BaAuZn [Pnma]
functional: ML-r2SCAN
ρ × λ (best axis): 15.6 ×10⁻¹⁶ Ω m²

Y3Ru3SiGe2 [P-62m]
functional: ML-r2SCAN
reflection dip wavelength λ_dip: 495 nm